Crystal	Space group	System	Functional	Remark	Result
amorphous Al0.6Nb0.4O1.9 on Ga2AsP	-	-	ML-r2SCAN with hybrid band edges	a learned potential made the glass; this method failed a lab check	electron tunneling barrier 0.82 eV
rhombohedral Sr3HoRhO6	#167	absolute temperature 300 K	ML-r2SCAN	-	κ_L (isotopically pure) 5.6 W/m-K